Machine-learning estimates, not calculations

## CaSnO$_3$(001) with a Be(0001) overlayer
ML-r²SCAN+rVV10 results
remark: this method failed a lab check: a work of adhesion's change between two substrates
work of separation W$_{sep}$: 2.65 J m-2

## film of tetragonal AgIn$_5$Se$_8$(001) on cubic SrS(100)
ML-r²SCAN+rVV10 results
work of separation W$_{sep}$: 0.55 J m-2

## film of cubic Cu$_3$Au(111) on B2 HoMg(110)
ML-r²SCAN+rVV10 results
work of separation W$_{sep}$: 2.79 J m-2

## film of cubic ZrC(100) on orthorhombic ZrPtGe(001)
ML-r²SCAN+rVV10 results
work of separation W$_{sep}$: 2.89 J m-2

## film of β-WP$_2$(021) on rhombohedral Ca$_2$PI(10$\bar{1}$4)
ML-r²SCAN+rVV10 results
remark: this method failed a lab check: work of separation
work of separation W$_{sep}$: 0.91 J m-2

## film of hexagonal K$_3$Bi(10$\bar{1}$1) on anti-Ruddlesden-Popper Ca$_4$P$_2$O(110)
ML-r²SCAN+rVV10 results
work of separation W$_{sep}$: 0.72 J m-2

## film of hexagonal LaSeF(10$\bar{1}$4) on zinc-blende ZnTe(100)
ML-r²SCAN+rVV10 results
work of separation W$_{sep}$: 0.6 J m-2

## film of cubic ScSe(100) on cubic PbTiO$_3$(110)
ML-r²SCAN+rVV10 results
remark: this method failed a lab check: work of separation
work of separation W$_{sep}$: 1.77 J m-2

## film of hexagonal Co(0001) on hexagonal Ru(0001)
ML-r²SCAN+rVV10 results
work of separation W$_{sep}$: 4.7 J m-2

## film of rutile RuO$_2$(100) on c-BN(110)
ML-r²SCAN+rVV10 results
remark: this method failed a lab check: work of separation
work of separation W$_{sep}$: 1.14 J m-2

## film of monoclinic Nb$_2$Se$_3$(10$\bar{1}$) on monoclinic BaBiO$_3$(010)
ML-r²SCAN+rVV10 results
remark: this method failed a lab check: work of separation
work of separation W$_{sep}$: 1.09 J m-2

## I4/mmm ZrAl3(001) on I4/mcm Cr5B3(112)
ML-r²SCAN+rVV10 results
work of separation W$_{sep}$: 3.95 J m-2

## film of cubic Fe$_3$O$_4$(100) on NaCl-type ThGe(100)
ML-r²SCAN+rVV10 results
work of separation W$_{sep}$: 2.05 J m-2

## film of cubic PdCu$_3$(111) on hexagonal LaZn$_5$(0001)
ML-r²SCAN+rVV10 results
work of separation W$_{sep}$: 3.42 J m-2

## film of MAX-phase Ti$_2$AlN(10$\bar{1}$0) on tetragonal TiSb$_2$(110)
ML-r²SCAN+rVV10 results
work of separation W$_{sep}$: 1.41 J m-2

## Fm-3m Ca(111) on Im-3m V(110)
ML-r²SCAN+rVV10 results
work of separation W$_{sep}$: 2.24 J m-2

## film of orthorhombic FeB(110) on rhombohedral PdCoO$_2$(0001)
ML-r²SCAN+rVV10 results
work of separation W$_{sep}$: 4.44 J m-2

## film of antifluorite K$_2$Te(110) on orthorhombic Sb$_2$Se$_3$(100)
ML-r²SCAN+rVV10 results
work of separation W$_{sep}$: 0.34 J m-2

## film of hexagonal Ti$_2$AlC(0001) on B2 ErMg(111)
ML-r²SCAN+rVV10 results
work of separation W$_{sep}$: 3.08 J m-2

## R-3m Bi(0001) on Fm-3m YB12(111)
ML-r²SCAN+rVV10 results
work of separation W$_{sep}$: 0.95 J m-2

## I4/mmm Ba2ZnN2(101) on P42/mnm NiF2(110)
ML-r²SCAN+rVV10 results
work of separation W$_{sep}$: 0.62 J m-2

## film of hexagonal AlB$_2$(10$\bar{1}$1) on hexagonal Zr$_5$Al$_3$C(0001)
ML-r²SCAN+rVV10 results
work of separation W$_{sep}$: 3.82 J m-2

## Sc(0001) on V-ended V3Si(001) (A15 structure)
ML-r²SCAN+rVV10 results
remark: this method has passed no lab check, and failed one on pairs that react
work of separation W$_{sep}$: 3.48 J m-2

## film of rhombohedral Pd$_{20}$Te$_7$(11$\bar{2}$0) on rhombohedral BiI$_3$(0001)
ML-r²SCAN+rVV10 results
remark: this method failed a lab check: work of separation
work of separation W$_{sep}$: 0.59 J m-2